Surrogate-model predictions (not first-principles results):

compound & symmetry & theory & spontaneous magnetization [T] \\
\hline
HfMoCoZn$_3$ & P4mm & ML-r2SCAN meta-GGA & 0.011 \\